Surrogate-model predictions

Q: What does estimated r2SCAN+rVV10 give for Ir(111) grown on AgScSe2(0001) (remark: this method failed a lab check: work of separation)?
A: The W_sep is 1.53 J/m2.

Q: What does estimated r2SCAN+rVV10 give for MgAu(110) grown on CdZnTe2(001) [zincblende (100)] (remark: this method failed a lab check: work of separation)?
A: The W_sep is 0.8 J/m2.

Task: estimate the estimated r2SCAN+rVV10 result for TiB(001) grown on HfB2(10-11).
Answer: W_sep 3.97 J/m2

Task: estimate the estimated r2SCAN+rVV10 result for Pnma Pd3B(001) on Pna21 CdP2(100) (remark: this method failed a lab check: work of separation).
Answer: W_sep 1.72 J/m2

Task: estimate the estimated r2SCAN+rVV10 result for Tm(0001) grown on Ni3Sn4(20-1).
Answer: W_sep 3.17 J/m2

Task: estimate the estimated r2SCAN+rVV10 result for FeNi3(110) grown on Ni3Ge(111).
Answer: W_sep 3.68 J/m2

Task: estimate the estimated r2SCAN+rVV10 result for Ta2AlC(0001) grown on SrGa4(112).
Answer: W_sep 3.24 J/m2

Q: What does estimated r2SCAN+rVV10 give for cubic CuI(110) grown on Li3NbO4(110)?
A: The W_sep is 0.44 J/m2.

Task: estimate the estimated r2SCAN+rVV10 result for Zr2InN(0001) grown on ScAl3N4(010) [wurtzite (11-20)] (remark: this method failed a lab check: work of separation).
Answer: W_sep 2.58 J/m2

Task: estimate the estimated r2SCAN+rVV10 result for the α-cristobalite-structured SiO2(111)/La(111) interface (remark: this method failed a lab check: a work of adhesion's change between two substrates).
Answer: W_sep 1.76 J/m2

Task: estimate the estimated r2SCAN+rVV10 result for CuAl(11-2) grown on BaNb4O6(100).
Answer: W_sep 2.23 J/m2

Task: estimate the estimated r2SCAN+rVV10 result for NiAl(110) grown on Zr3GeO8(103) (remark: this method failed a lab check: work of separation).
Answer: W_sep 1.91 J/m2